Surrogate-model predictions

crystal	functional	remark	work of separation [J/m²]
iridium oxide (101) [P4$_2$/mnm]/barium carbonate (100) [Pnma]	estimated r²SCAN+rVV10	this method failed a lab check: work of separation	1.2
palladium monotelluride (10$\bar{1}$0) [P6$_3$/mmc]/zirconium carbide (100) [Fm$\bar{3}$m]	estimated r²SCAN+rVV10	-	1.2